Machine-learning estimates, not calculations

ML-r2SCAN+rVV10 predicts that Na$_{2}$Te(110) grown on AlSb(110) has a separation work of 0.4 J/m^2.

ML-r2SCAN+rVV10 predicts that Y$_{3}$Ge$_{4}$(001) grown on Pd$_{2}$B(101) has a separation work of 2.56 J/m^2.

ML-r2SCAN+rVV10 gives Ta$_{2}$C(0001) grown on Ni(111) a separation work of 5.42 J/m^2.

ML-r2SCAN+rVV10 gives FeNi$_{3}$(111) grown on CoSi(110) a separation work of 3.76 J/m^2.

ML-r2SCAN+rVV10 gives NiSb$_{2}$(010) grown on LiBr(100) (remark: this method failed a lab check: work of separation) a separation work of 0.22 J/m^2.

ML-r2SCAN+rVV10 predicts that YRh$_{2}$(100) grown on YSi(001) has a separation work of 2.96 J/m^2.

ML-r2SCAN+rVV10 gives PdAs$_{2}$(111) grown on PbSe(111) (remark: this method failed a lab check: work of separation) a separation work of 0.94 J/m^2.

ML-r2SCAN+rVV10 predicts that NbTe$_{2}$(20$\bar{1}$) grown on SnS$_{2}$(0001) (remark: this method failed a lab check: work of separation) has a separation work of 0.3 J/m^2.

ML-r2SCAN+rVV10 predicts that P63/mmc Pt2Si3(0001) on P43212 Cu2S(102) (remark: this method failed a lab check: work of separation) has a separation work of 1.74 J/m^2.

ML-r2SCAN+rVV10 gives TaTe$_{4}$(100) grown on LaOF(101) (remark: this method failed a lab check: work of separation) a separation work of 0.37 J/m^2.

ML-r2SCAN+rVV10 predicts that P4/mmm TiAl(001) on R-3m Sr2NI(10-11) (remark: this method failed a lab check: work of separation) has a separation work of 0.85 J/m^2.

ML-r2SCAN+rVV10 predicts that BaAg$_{2}$(011) grown on SrAg$_{5}$(0001) has a separation work of 1.35 J/m^2.

ML-r2SCAN+rVV10 gives Rh(100) grown on TaB(111) a separation work of 5.82 J/m^2.

ML-r2SCAN+rVV10 gives LaRu$_{2}$(111) grown on MgB$_{2}$(0001) a separation work of 4.55 J/m^2.

ML-r2SCAN+rVV10 predicts that ZrSiS(001) grown on Ti$_{5}$Si$_{3}$(10$\bar{1}$0) has a separation work of 2.67 J/m^2.

ML-r2SCAN+rVV10 gives SrCN$_{2}$(11$\bar{2}$0) grown on rhombohedral MoS$_{2}$(0001) a separation work of 0.4 J/m^2.